Rough figures, taken from calculations and perturbed at random.

Result for Si on Al's site next to Ti on Al's site in wurtzite AlN (P63mc), approximate r²SCAN level, lowest energy found relative to the nearest pair (charge +2, 4.37 Å apart): -0.3 eV.
Going by approximate r²SCAN, the lowest energy found relative to the nearest pair (charge 0, 4.01 Å apart) for the (Ga_Ge + Sb_Ge) complex in Ge should be 0.1 eV.
In the approximate r²SCAN description of the (F_O + F_O) complex in rhombohedral perovskite LaAlO3, the lowest energy found relative to the nearest pair (charge +2, 4.93 Å apart) is about -0.09 eV.
Going by approximate r²SCAN, the lowest energy found relative to the nearest pair (charge +2, 4.87 Å apart) for the (Zr_Hf + V_O) complex in m-HfO2 should be -0.19 eV.
Based on approximate r²SCAN, the lowest energy found relative to the nearest pair (charge -1, 2.95 Å apart) for the (B_C + Si_C) complex in diamond (C) is estimated at -1.50 eV.
Modelling the (B_Si + Sb_Si) complex in Si with approximate r²SCAN, one finds that the lowest energy found relative to the nearest pair (charge 0, 3.85 Å apart) is 0.11 eV.
The approximate r²SCAN value of the lowest energy found relative to the nearest pair (charge 0, 3.47 Å apart) for the (C_N + P_Si) complex in Si2N2O (Cmc2_1, No. 36) is about 1.21 eV.
Approximate r²SCAN | the (Se_S + V_Mo) complex in 2H-MoS2 | lowest energy found relative to the nearest pair (charge 0, 5.08 Å apart) | about 0.3 eV
The lowest energy found relative to the nearest pair (charge -1, 3.85 Å apart) obtained with approximate r²SCAN for the (Pt_Si + Sb_Si) complex in Si is about 0.06 eV.
The approximate r²SCAN prediction for the lowest energy found relative to the nearest pair (charge +2, 4.65 Å apart) of the (F_O + Si_Sc) complex in cubic Sc2O3 is 0.62 eV.
For F on O's site next to Sn on Hf's site in monoclinic HfO2 (P21/c), approximate r²SCAN gives the lowest energy found relative to the nearest pair (charge +1, 4.77 Å apart) as about 0.1 eV.
